Zr4HfSc7Ba4SbS23 [P1, #1] by ML-DD-r2SCANH with spin-orbit coupling => estimated band gap 1.80 eV
Ba8As4OF2 [I4/mmm] by ML-HSE06 => estimated band gap 1.23 eV